# Learned estimates of DFT results for possibly hypothetical materials

We ran ML-r²SCAN with HSE06 band edges on H substituting for O in RhCuO2 in R-3m (in the growth limit that most favours this defect) (remark: further charges may be stable) and found that its formation energy with Fermi level in mid gap is 1.5 eV. We ran an ML model of the study of a defect (r²SCAN, against HSE06's band edges, with one trapped carrier's self-interaction removed) on Y substituting for Ba in ZnBa3O4 in R-3c (remark: further charges may be stable) and found that its defect's formation energy in mid-gap, under the growth that favours it is 0.1 eV.